# Approximate values from a learned model for possibly hypothetical materials

Calculations on WCoGdNaO6 (P21) with ML-r²SCAN+U yield a density ρ of 7.40 g/cm^3.
Calculations on MgZrCr2 intermetallic (I4/mmm) with ML-r²SCAN+rVV10 yield a density ρ of 5.16 g/cm^3.
Calculations on Yb2ScC4 (ytterbium scandium carbide) (Ibam) with ML-r2SCAN yield a density ρ of 7.45 g/cm^3.
With ML-r²SCAN+rVV10, we obtain for NiGa15Si8Pt8 (C2) a density ρ of 8.92 g/cm^3.